Estimates for ideal, clean interfaces

| formula | functional | remark | W_sep [J m⁻²] |
|---|---|---|---|
| tantalum carbide (100) [Fm-3m]/lead chloride (001) [Pnma] | estimated r2SCAN+rVV10 | this method failed a lab check: work of separation | 0.53 |
| Fd-3m LuRh2(110) on Cmcm V2B3(010) | estimated r2SCAN+rVV10 | - | 4.65 |
| P63/mmc Ti2AlN(0001) on P-31c Ti6O(0001) | estimated r2SCAN+rVV10 | - | 4.88 |
| tantalum diarsenide (10-1) [C2/m]/KErTe₂(10-11) [R-3m] | estimated r2SCAN+rVV10 | this method failed a lab check: work of separation | 0.43 |
| actinium(100) [Fm-3m]/Na₃OCl(100) [Pm-3m] | estimated r2SCAN+rVV10 | this method failed a lab check: work of separation | 1.22 |
| R-3 CaSnO3(01-12) on F-43m SiC(111)A | estimated r2SCAN+rVV10 | - | 2.93 |
| PaIr₃(100) [Pm-3m]/V₃Ge(110) [Pm-3n] | estimated r2SCAN+rVV10 | - | 6.1 |
| Ti₂AlN(0001) [P6₃/mmc]/tungsten disulfide (0001) [P6₃/mmc] | estimated r2SCAN+rVV10 | this method failed a lab check: work of separation | 1.77 |
| lanthanum monosulfide (100) [Fm-3m]/iridium(111) [Fm-3m] | estimated r2SCAN+rVV10 | - | 2.89 |
| titanium trialuminide (001) [I4/mmm]/YPt₂(111) [Fd-3m] | estimated r2SCAN+rVV10 | - | 3.96 |
| Gd₃NbO₇(010) [Cmcm]/KPrO₂(10-14) [R-3m] | estimated r2SCAN+rVV10 | - | 1 |
| tantalum arsenide (103) [I4₁md]/triiron aluminide (111) [Fm-3m] | estimated r2SCAN+rVV10 | - | 2.78 |
| tin sesquisulfide (001) [Pnma]/magnesium telluride (10-10) [P6₃mc] | estimated r2SCAN+rVV10 | - | 0.27 |
| Fm-3m Ca(110) on Pnma LaInO3(100) | estimated r2SCAN+rVV10 | this method failed a lab check: work of separation | 2.23 |
| Cu₃Au(111) [Pm-3m]/indium monotelluride (111) [Fm-3m] | estimated r2SCAN+rVV10 | - | 1.51 |
| LaRu₂(100) [Fd-3m]/magnesium germanium nitride (010) [Pna2₁] | estimated r2SCAN+rVV10 | this method failed a lab check: work of separation | 2.79 |
| nickel(111) [Fm-3m]/BaNb₄O₆(001) [P4/mmm] | estimated r2SCAN+rVV10 | - | 1.87 |
| nickel(100) [Fm-3m]/rubidium tetrafluoroaluminate (111) [P4/mbm] | estimated r2SCAN+rVV10 | this method failed a lab check: work of separation | 0.57 |
| Ca₄As₂O(101) [I4/mmm]/lead sulfide (100) [Fm-3m] | estimated r2SCAN+rVV10 | - | 0.98 |
| Bi₄Se₃(0001) [R-3m]/gallium oxide (01-12) [R-3c] | estimated r2SCAN+rVV10 | this method failed a lab check: work of separation | 0.51 |
| cadmium sulfide (110) [F-43m]/AlInP₂(112) [P-4m2] [zincblende (110)] | estimated r2SCAN+rVV10 | - | 1.64 |
| calcium stannate (01-12) [R-3]/strontium pyrotantalate (010) [Cmcm] | estimated r2SCAN+rVV10 | - | 1.1 |
| vanadium diboride (10-11) [P6/mmm]/ThNi₂(10-11) [P6/mmm] | estimated r2SCAN+rVV10 | - | 3.32 |
| LaCuO₂(01-12) [R-3m]/gadolinium tantalate (11-1) [P2/c] | estimated r2SCAN+rVV10 | - | 1.3 |
| Cmcm NiB(010) on I41/amd Sn(110) | estimated r2SCAN+rVV10 | - | 1.75 |
| aluminum(110) [Fm-3m]/Cu₃Sn(021) [Pmmn] | estimated r2SCAN+rVV10 | - | 1.98 |
| Cmcm TiSi2(010) on Pnma NiGe(001) | estimated r2SCAN+rVV10 | - | 2.9 |
| yttrium disilicide (10-11) [P6/mmm]/Sb₂Te(0001) [P-3m1] | estimated r2SCAN+rVV10 | - | 0.67 |
| lutetium tantalate (010) [P2/c]/SmSI(0001) [R-3m] | estimated r2SCAN+rVV10 | - | 0.22 |
| I4/mcm Hf2Si(211) on Fd-3m ScNi2(110) | estimated r2SCAN+rVV10 | - | 4.03 |
| P21/c PrCuS2(001) on P-62m CaAgAs(10-10) | estimated r2SCAN+rVV10 | - | 1.18 |
| Sr(001) on Li2SiO3(100) (lithium metasilicate structure) | estimated r2SCAN+rVV10 | this method failed a lab check: a work of adhesion's change between two substrates | 0.34 |